ML estimates (not calculations):

Calculations on amorphous (Si₀.₇₇Hf₀.₂₃)O₂ with ML-r²SCAN+rVV10 (remark: a learned potential made the glass) yield a Young's modulus of 70 GPa.